Estimates for ideal, clean interfaces

crystal & method & remark & result \\
\hline
CuAu-type NbIr(101)/tetragonal Ta2Ni(110) interface & ML-predicted r2SCAN+rVV10 & - & work of separation per unit area 5.2 J m-2 \\
Ca(001)/PtSi(210) & ML-predicted r2SCAN+rVV10 & this method has passed no lab check, and failed one on pairs that react & interface separation energy 2.6 J m-2 \\
rhombohedral Ni3S2(10-11)/cubic VH2(110) interface & ML-predicted r2SCAN+rVV10 & - & work of separation per unit area 2.2 J m-2 \\
P-6m2 MoP(10-11) on P6/mmm MgB2(0001) & ML-predicted r2SCAN+rVV10 & - & work of separation per unit area 4.3 J m-2 \\
P-6m2 WC(10-10) on I4/mmm KrF2(112) & ML-predicted r2SCAN+rVV10 & this method failed a lab check: work of separation & work of separation per unit area 2.1 J m-2 \\
tetragonal SnO(001)/rhombohedral Bi2Te3(0001) interface & ML-predicted r2SCAN+rVV10 & - & work of separation per unit area 0.3 J m-2 \\
R-3m NaTmS2(0001) on I41/amd ScVO4(100) & ML-predicted r2SCAN+rVV10 & - & work of separation per unit area 0.4 J m-2 \\
tetragonal AgInSe2(110)/cubic BaF2(110) interface & ML-predicted r2SCAN+rVV10 & - & work of separation per unit area 0.6 J m-2 \\